{"formula": "C12H12AgK5Br2O22S4", "sg": "P-1", "xc": "ML-r2SCAN+rVV10", "bulk modulus K [GPa]": 22.4}